Machine-learned estimates follow: all values approximate what the named method would give, and none is a calculation or measurement. Some random noise has been added.

In ML-predicted HSE06, the neutral-pair binding energy associated with a single vanadium atom replacing Hf paired with Mo at an interstitial site at nearest-neighbour distance in monoclinic HfO2 is 2.47 eV.
With ML-predicted HSE06, the pair stabilization energy (energy saved by combining two neutral defects into a neutral complex) for a complex of an extra Au atom on the monolayer and the Na adatom at nearest-neighbour separation in monolayer WSe2 is about 2.2 eV.
Note that the ML-predicted HSE06 pair stabilization energy (energy saved by combining two neutral defects into a neutral complex) for P at a site normally held by N and Na at an interstitial site in adjacent positions in the AlN lattice is 1.3 eV.
The value we adopt for the ML-predicted HSE06 complex binding energy (sum of the two neutral formation energies minus that of the neutral pair) of a pair of adjacent defects in tetragonal SrTiO3 comprising Y substituting for Ti and interstitial Cl is 0.79 eV.
We report the ML-predicted HSE06 pairwise binding energy for the 1NN complex of the Co_i defect with an interstitial Pd atom in BN (F-43m) (remark: all defects neutral) as 3.2 eV.
Evaluating the pairwise binding energy for interstitial C in the first coordination shell of an interstitial vanadium atom in TiO2 (P42/mnm) (remark: all defects neutral) with ML-predicted HSE06 gives 0.90 eV.
Based on ML-predicted HSE06, the neutral complex binding energy for the nearest-neighbour pair of the Zn interstitial and the N_S substitutional defect in zinc-blende ZnS is estimated at about 3.5 eV.
[ML-predicted HSE06] The neutral complex binding energy for the Pd-on-Zr substitution in the first coordination shell of C at an interstitial site in ZrO2 is about 3.2 eV.
The ML-predicted HSE06 prediction for the neutral binding energy (referenced to the two isolated neutral defects, positive if pairing is favoured) of an extra Fe atom on the monolayer as a nearest neighbour of a single Co adatom in monolayer MoS2 is 1.9 eV.
According to ML-predicted HSE06, the neutral complex binding energy for the Na_i defect directly beside interstitial Pd in quartz-type GeO2 equals 1.3 eV.
System: an interstitial Ta atom immediately neighbouring substitutional Fe on the Hf site in polar orthorhombic HfO2; functional: ML-predicted HSE06; defect binding energy (pair and separate parts all uncharged, positive means bound): 9.0 eV.
